# Surrogate-model predictions for known or invented materials

formula	space group	case	theory	remark	result
Rh4Zn3Sn	P4/mmm	(001) surface	ML-r2SCAN	-	work function 4.3 eV
CaMnFeC2	I-4m2	(101) surface	ML-r2SCAN+rVV10	-	work function 3.4 eV
amorphous Al0.93Ge0.07Ox	-	-	ML-r2SCAN+rVV10	a learned potential made the glass	density 3.4 g/cm³
AlSb(110) contacted by VCo2Ga	-	-	ML-r2SCAN	-	interface energy 1.5 J/m²
delafossite PtCoO2(0001) contact on cubic BP(110)	-	-	ML-r2SCAN+rVV10 with HSE06 band edges	this method failed a lab check	electron barrier 1.3 eV
(001) YTiAsO surface	P4/nmm, No. 129	-	ML-PBEsol	-	work function 3.8 eV
rubidium thallium indium selenide Rb2TlInSe4	I-42m, No. 121	-	ML-r2SCAN	-	electronic permittivity by r2SCAN 5.6
Rb2TlZn2F7	I4/mmm	-	ML-r2SCAN and HSE06	-	static dielectric constant 12